compound; method; remark; estimated Tauc gap [eV]
non-crystalline SiTiCaOx (Si:Ti:Ca = 46:43:11); ML-r²SCAN with HSE06's shift; "a learned potential made the glass; this method failed a lab check"; 4.49
non-crystalline Hf-Sr-O-N (cation ratio Hf:Sr = 88:12, N/(N+O) = 0.79); ML-r²SCAN with HSE06's shift; "a learned potential made the glass; this method failed a lab check"; 2.83
non-crystalline Al-Si-Hf-O-N (cation ratio Al:Si:Hf = 67:27:6, N/(N+O) = 0.23); ML-r²SCAN with HSE06's shift; "a learned potential made the glass; this method failed a lab check"; 5.07
non-crystalline Si-Hf-La-O-N (cation ratio Si:Hf:La = 70:21:9, N/(N+O) = 0.24); ML-r²SCAN with HSE06's shift; "a learned potential made the glass; this method failed a lab check"; 4.84
non-crystalline Ga–Si–Se (12 at.% Ga, 11 at.% Si and 77 at.% Se); ML-r²SCAN with HSE06's shift; "a learned potential made the glass; this method failed a lab check"; 1.52
amorphous As39Se42Te19; ML-r²SCAN with HSE06's shift; "a learned potential made the glass; this method failed a lab check"; 1.15
amorphous Sb48In20Hf17Al15 oxide; ML-r²SCAN with HSE06's shift; "a learned potential made the glass; this method failed a lab check"; 3.21
non-crystalline W–Te (61 at.% W and 39 at.% Te); ML-r²SCAN with HSE06's shift; "a learned potential made the glass; this method failed a lab check"; 1.87
amorphous Ti86Y14 oxide; ML-r²SCAN with HSE06's shift; "a learned potential made the glass; this method failed a lab check"; 4.08
amorphous Sn59W28Mg13 oxide; ML-r²SCAN with HSE06's shift; "a learned potential made the glass; this method failed a lab check"; 3.64
amorphous Zr54Al39Ta7 oxide; ML-r²SCAN with HSE06's shift; "a learned potential made the glass; this method failed a lab check"; 5.17
non-crystalline HfScZrOx (Hf:Sc:Zr = 70:25:5); ML-r²SCAN with HSE06's shift; "a learned potential made the glass; this method failed a lab check"; 5.41
non-crystalline LaAlTiHfOx (La:Al:Ti:Hf = 71:15:8:6); ML-r²SCAN with HSE06's shift; "a learned potential made the glass; this method failed a lab check"; 4.84
non-crystalline SiPLiOx (Si:P:Li = 48:33:19); ML-r²SCAN with HSE06's shift; "a learned potential made the glass; this method failed a lab check"; 7.53
non-crystalline TaSrOx (Ta:Sr = 63:37); ML-r²SCAN with HSE06's shift; "a learned potential made the glass; this method failed a lab check"; 5.01
non-crystalline Al–Se (59 at.% Al and 41 at.% Se); ML-r²SCAN with HSE06's shift; "a learned potential made the glass; this method failed a lab check"; 2.17